Rough figures, taken from calculations and perturbed at random

bixbyite In2O3 (space group Ia-3), Ge on In's site next to Si on In's site by approximate hybrid DFT (HSE06) -> E_b for (Ge_In–Si_In)^2+ from Ge_In^+ + Si_In^+ (isolated defects minus complex) 0.02 eV
o-HfO2 (space group Pca21, no. 29), Si–Sr defect pair (Si_Hf–Sr_Hf) by approximate hybrid DFT (HSE06) (remark: the host may rearrange around Si_Hf–Sr_Hf(0)) -> ε(0/2-) − E_v 0.95 eV
4H-SiC (space group P63mc), F on C's site next to vanadium (V, which isn't a vacancy) on Si's site by approximate hybrid DFT (HSE06) -> E_b for Fermi level in the middle of the gap (isolated defects minus complex) 1.44 eV
quartz-type GeO2, O vacancy (V_O) by approximate hybrid DFT (HSE06) -> ε(2+/0) − E_v 2.56 eV
alpha-Al2O3 (space group R-3c, no. 167), Cl–O defect pair (Cl_O–O_i) by approximate hybrid DFT (HSE06) -> ε(+/-) − E_v 4.2 eV
anatase TiO2 (space group I41/amd, no. 141), Al–Y defect pair (Al_Ti–Y_Ti) by approximate hybrid DFT (HSE06) (remark: the host may rearrange around Al_Ti–Y_Ti(+1); a lower state of Al_Ti–Y_Ti(+1) may be missing) -> E_c − ε(+/0) 2.88 eV
cubic BAs (space group F-43m, no. 216), W hopping between interstitial positions, zinc-blende, charge state 0 by approximate hybrid DFT (HSE06) (remark: In r2SCAN the search met a form with two or more host atoms on other elements' sites, 2.8 eV under the path's top) -> E_m (3D) 3.27 eV
monoclinic ZrO2 (space group P21/c), Ti on Zr's site by approximate hybrid DFT (HSE06) (remark: the host may rearrange around Ti_Zr(+2)) -> E_c − ε(2+/+) 5.23 eV
CuAu-I ordered InGaAs2 (space group P-4m2), Te on As's site next to a vacancy of Ga, an ordered alloy by approximate hybrid DFT (HSE06) -> ε(-/2-) − E_v 0.32 eV
cubic Sc2O3 (space group Ia-3), N on O's site next to interstitial H by approximate hybrid DFT (HSE06) -> E_b for neutral defects (isolated defects minus complex) 4.94 eV
2H-MoS2 (space group P63/mmc), C on S's site next to W on Mo's site by approximate hybrid DFT (HSE06) (remark: at or just beyond a band edge in HSE06) -> E_c − ε(-/2-) -0.18 eV
hexagonal La2O3, Hf–vacancy defect pair (Hf_La–V_O) by approximate hybrid DFT (HSE06) -> ε(+/2-) − E_v 4.53 eV
Si, As–Cl defect pair (As_Si–Cl_i) by approximate hybrid DFT (HSE06) -> E_b for neutral defects (isolated defects minus complex) 1.21 eV
zinc-blende ZnS (space group F-43m), Na on Zn's site next to interstitial H by approximate hybrid DFT (HSE06) -> E_b for neutral defects (isolated defects minus complex) 3.86 eV
β-Ga2O3 (space group C2/m), Zn on Ga's site next to a vacancy of Ga by approximate hybrid DFT (HSE06) (remark: Zn_Ga–v_Ga(+1) can rearrange into a lower defect; the host may rearrange around Zn_Ga–v_Ga(+1); Zn_Ga–v_Ga can rearrange into a lower defect; v_Ga(+1) can rearrange into a lower defect; the host may rearrange around v_Ga(+1); v_Ga can rearrange into a lower defect) -> E_b for (Zn_Ga–V_Ga)^+ from Zn_Ga^0 + V_Ga^+ (isolated defects minus complex) 0.85 eV
GaN, C–F defect pair (C_N–F_i) by approximate hybrid DFT (HSE06) (remark: C_N–F_i can rearrange into a lower defect) -> E_c − ε(0/2-) 1.39 eV
zircon-type HfSiO4, vacancy–H defect pair (V_O–H_i) by approximate hybrid DFT (HSE06) -> ε(-/2-) − E_v 5.65 eV
AlN, Ga–Zn defect pair (Ga_Al–Zn_Al) by approximate hybrid DFT (HSE06) -> E_b for (Ga_Al–Zn_Al)^- from Ga_Al^0 + Zn_Al^- (isolated defects minus complex) -0.19 eV
InP, C–Sn defect pair (C_P–Sn_In) by approximate hybrid DFT (HSE06) -> E_b for neutral defects (isolated defects minus complex) 1.79 eV
rhombohedral LaAlO3 (space group R-3c, no. 167), Mg–Mg defect pair (Mg_Al–Mg_Al) by approximate hybrid DFT (HSE06) (remark: the host may rearrange around Mg_Al–Mg_Al(0)) -> ε(0/2-) − E_v 0.81 eV
monoclinic HfZrO4 (space group Pc, no. 7), C–W defect pair (C_O–W_Hf), ordered alloy by approximate hybrid DFT (HSE06) (remark: the host may rearrange around C_O–W_Hf(+6); C_O–W_Hf(+6) may not be converged) -> ε(6+/0) − E_v 2.8 eV
hexagonal Si3N4 (space group P63/m, no. 176), Pt hopping between interstitial positions, β-phase, charge state 0 by approximate DFT (r2SCAN) -> migration energy along [0 0 1] 0.07 eV
ZnSe, Ca hopping between interstitial positions, charge state +2 by approximate hybrid DFT (HSE06) -> E_m (3D) 1.05 eV
rhombohedral LiTaO3 (space group R3c, no. 161), F hopping between interstitial positions, rhombohedral, charge state +1 by approximate hybrid DFT (HSE06) (remark: The r2SCAN search in 80 sites also met a path whose top is at only about 2.2 eV; At the highest saddle the closed shell isn't the lowest electronic state) -> E_m (3D) 3.35 eV